Surrogate-model predictions

* h-BN, single O interstitial paired with the Li_B substitutional defect at nearest-neighbour distance: estimated HSE06 reaction energy gain for Li_B(+1) + O_i(+1) → Li_B–O_i(+2) 2.75 eV
* monoclinic ZrO2 in P21/c, C on O's site next to C on Zr's site: surrogate HSE06 complex binding energy, C_O(+4) + C_Zr(0) → C_O–C_Zr(+4) 4.35 eV
* α-quartz GeO2, Ag_Ge-Ag_Ge pair: ML-estimated HSE06 E_B (neutral) 1.88 eV
* Hf0.5Zr0.5O2 in hafnia's polar orthorhombic form, with Hf and Zr in alternate (001) planes, Ta on the Hf site beside Ta at a Hf site: ML-estimated HSE06 binding energy, neutral complex from neutral partners 0.23 eV